1. Ga7AlSb8 (F-43m), at 300 K: ML-r2SCAN+rVV10 lattice thermal conductivity without isotope scattering 37 W m-1 K-1
2. Ra2CuO2Br2 (I4/mmm, #139), 300 K: ML-r2SCAN+rVV10 lattice thermal conductivity without isotope scattering 2.9 W m-1 K-1
3. Tm2HgO4 (Pca2_1, #29): ML-r2SCAN+rVV10 lattice contribution to the thermal conductivity at 300 K (directional average, single isotope per element, r2SCAN + BTE) 4 W m-1 K-1
4. ScGaO3 (R-3), temperature: 300: ML-r²SCAN lattice contribution to the thermal conductivity at 300 K (directional average, single isotope per element, r2SCAN + BTE) 10 W m-1 K-1